compound & symmetry & system & theory & remark & formation energy with Fermi level in mid gap [eV] \\
\hline
Bi$_{2}$Sr$_{2}$O$_{2}$Se$_{3}$ & C2/m & nitrogen-on-oxygen substitution ($\mathrm{N_{O}}$), at the chemical potential limit most favorable to the defect & ML-r2SCAN with HSE06 band edges & further charges may be stable & 3.0 \\
TiBa$_{3}$S$_{5}$ & I4/mcm & gallium-on-titanium substitution ($\mathrm{Ga_{Ti}}$), at the chemical potential limit most favorable to the defect & ML-r2SCAN+rVV10 with HSE06 band edges & further charges may be stable & -0.2 \\